A fitted model's guesses (not calculations).

GaAs1−xSbx (x = 0.9375)–In0.5Al0.5As0.0625P0.9375 heterointerface on GaP(001) by ML-HSE06 + SOC (remark: this method failed a lab check) -> conduction band offset E_c(In0.5Al0.5As0.0625P0.9375) − E_c(GaAs0.0625Sb0.9375) 0.02 eV